Rough figures, taken from calculations and perturbed at random

When the nearest-neighbour configuration of the W-on-Hf substitution and substitutional Sn on the Hf site in baddeleyite-type HfO2 is calculated with approximate HSE06, the +1/0 level, VBM-referenced is 3.8 eV.
We ran approximate r2SCAN on the interstitial B atom carrying total charge +3 in orthorhombic Si2N2O and found that its migration barrier (along [0 0 1]) is 1.43 eV.